Estimated by a model fitted to DFT

P6/mmm NbB2(10-11) on I-42d AgAlTe2(110) by ML-predicted r2SCAN+rVV10 (remark: this method failed a lab check: work of separation) => work of separation 1 J/m^2
I4/mcm W2B(101) on Pm-3m YbIn(100) by ML-predicted r2SCAN+rVV10 => work of separation 3.2 J/m^2
TiAl (001)/PtCoO$_2$ (11$\bar{2}$0) interface by ML-predicted r2SCAN+rVV10 => work of separation 4.9 J/m^2
Fm-3m Au(100) on Fm-3m Rh(100) by ML-predicted r2SCAN+rVV10 => work of separation 3.5 J/m^2
Pnma BiCuS2(001) on Fm-3m HgF2(100) by ML-predicted r2SCAN+rVV10 => work of separation 0.8 J/m^2
Pmmn Cu3Al(001) on Pm-3m LiTl(111) by ML-predicted r2SCAN+rVV10 => work of separation 1.9 J/m^2
Ir (100)/Nb$_4$O$_5$ (100) interface by ML-predicted r2SCAN+rVV10 => work of separation 5.1 J/m^2
P42/nmc Nb4O5(201) on P63/mmc Tl(10-10) by ML-predicted r2SCAN+rVV10 => work of separation 1 J/m^2
SrCaSi (001)/BaCu$_4$S$_3$ (010) interface by ML-predicted r2SCAN+rVV10 => work of separation 0.9 J/m^2
Pm-3m TbHg(100) on Fd-3m LaNi2(111) by ML-predicted r2SCAN+rVV10 => work of separation 2.7 J/m^2
ZrTe (10$\bar{1}$0)/Ti$_5$Te$_4$ (100) interface by ML-predicted r2SCAN+rVV10 => work of separation 0.4 J/m^2
HfGeO$_4$ (001)/SrZn$_2$P$_2$ (0001) interface by ML-predicted r2SCAN+rVV10 => work of separation 0.9 J/m^2
CoSn$_2$ (101)/ScNiSb (110) interface by ML-predicted r2SCAN+rVV10 (remark: this method failed a lab check: work of separation) => work of separation 2 J/m^2
Nb$_4$N$_5$ (001)/V$_3$Si (110) interface by ML-predicted r2SCAN+rVV10 => work of separation 4 J/m^2
K₂PtCl₆ (100) (Fm3̄m)/B (011̄2) (R3̄m) stack by ML-predicted r2SCAN+rVV10 => work of separation 1.1 J/m^2
ScAl$_3$ (110)/NiAl (110) interface by ML-predicted r2SCAN+rVV10 => work of separation 3.2 J/m^2
Y (0001) on a TaN (110) (rock salt structure) substrate by ML-predicted r2SCAN+rVV10 (remark: this method has passed no lab check, and failed one on pairs that react) => work of separation 3.9 J/m^2
Ge (111)/PbI$_2$ (0001) interface by ML-predicted r2SCAN+rVV10 => work of separation 0.3 J/m^2
TiAl (110)/MnAl (001) interface by ML-predicted r2SCAN+rVV10 => work of separation 4.3 J/m^2
Fe$_3$Al (100)/Pd$_{13}$Te$_3$ (100) interface by ML-predicted r2SCAN+rVV10 => work of separation 3.7 J/m^2
Ni$_3$Sn$_4$ (001)/Co$_2$MnGa (111) interface by ML-predicted r2SCAN+rVV10 => work of separation 3.4 J/m^2
NiSi (001)/RbTbSe$_2$ (10$\bar{1}$1) interface by ML-predicted r2SCAN+rVV10 (remark: this method failed a lab check: work of separation) => work of separation 0.7 J/m^2
BaS (100)/MgO$_2$H$_2$ (0001) interface by ML-predicted r2SCAN+rVV10 => work of separation 0.5 J/m^2
V$_2$GaC (10$\bar{1}$0)/Th$_3$P$_4$ (110) interface by ML-predicted r2SCAN+rVV10 (remark: this method failed a lab check: work of separation) => work of separation 1.5 J/m^2
BaPd (010)/W$_5$Si$_3$ (110) interface by ML-predicted r2SCAN+rVV10 => work of separation 1.7 J/m^2
Ta$_2$Te$_3$ (20$\bar{1}$)/SrF$_2$ (111) interface by ML-predicted r2SCAN+rVV10 (remark: this method failed a lab check: work of separation) => work of separation 0.2 J/m^2
AlN (10$\bar{1}$0)/Cr$_2$O$_3$ (10$\bar{1}$1) interface by ML-predicted r2SCAN+rVV10 => work of separation 2.9 J/m^2
I4/m Ti5Se4(110) on Fd-3m Si(100) by ML-predicted r2SCAN+rVV10 (remark: this method failed a lab check: work of separation) => work of separation 1.2 J/m^2
TiC (100)/V$_3$Sn (100) interface by ML-predicted r2SCAN+rVV10 => work of separation 3.1 J/m^2
TaGe$_2$ (10$\bar{1}$0)/La$_2$SiO$_5$ (100) interface by ML-predicted r2SCAN+rVV10 (remark: this method failed a lab check: work of separation) => work of separation 1.4 J/m^2
Tm (10$\bar{1}$0)/Ni$_3$C (11$\bar{2}$3) interface by ML-predicted r2SCAN+rVV10 => work of separation 4.4 J/m^2
ZrSiSe (001)/Cu$_2$ZnSnS$_4$ (100) interface by ML-predicted r2SCAN+rVV10 (remark: this method failed a lab check: work of separation) => work of separation 0.2 J/m^2